# Output of a DFT surrogate (not first-principles results)

compound & symmetry & theory & remark & result \\
\hline
triclinic CdZn$_3$Ni$_{36}$O$_{40}$ & P$\bar{1}$, No. 2 & ML-HSE06 & - & predicted band gap E$_g$ 4.05 eV \\
crystalline BaZrC$_2$/amorphous HfO$_2$ stack, with 2 interfacial O atoms per nm² & - & ML-r2SCAN & a learned potential made the glass & work of separation with slabs frozen at the interface geometry 2.84 J/m2 \\
monoclinic In$_2$Fe$_3$Sb$_7$Pt$_{21}$S$_{30}$ & Cm, No. 8 & ML-r2SCAN & - & ΔE$_f$ -0.49 eV/atom \\
tetragonal LaNbAlGe$_2$(103) surface & P$\bar{4}$, No. 81 & ML-r2SCAN+rVV10 & - & work function 3.90 eV \\